Neural-network predictions for possibly hypothetical materials:

ML-r2SCAN with HSE06 band edges gives an YAs/AlGaN2(10-10) Schottky junction (remark: this method failed a lab check) an n-type Schottky barrier height of 1.91 eV.